Estimated by a model fitted to DFT

* elemental silicon (Si), O interstitial defect next to Ag on a lattice site (O_i–Ag_Si): ML-predicted HSE06 (remark: shallow levels aren't counted) transition level above valence band (0/-1) 0.79 eV
* corundum (aluminum(III) oxide), substitutional Re on the Al site next to substitutional Nb on the Al site (Re_Al–Nb_Al): ML-estimated HSE06 binding energy (positive if they attract) (between neutral defects) 1.03 eV
* carbon (C) (Fd-3m), O interstitial defect next to a Li interstitial defect (O_i–Li_i): surrogate HSE06 binding energy (positive if they attract) (between neutral defects) 2.19 eV
* gallium monoarsenide (GaAs), H interstitial defect next to a Co interstitial defect (H_i–Co_i): ML-HSE06 binding energy (positive if they attract) (Co_i(+1) + H_i(+1) → Co_i–H_i(+2)) -0.16 eV